Estimates for ideal, clean interfaces

ML-r2SCAN+rVV10 run on Pm-3m LuMg(100) on C2/c Al2Ge2O7(100) (remark: this method failed a lab check: work of separation) finished: interface separation energy = 4.1 J m-2
ML-r2SCAN+rVV10 run on LaZn(110)/SiTe2(01-11) interface finished: interface separation energy = 2.01 J m-2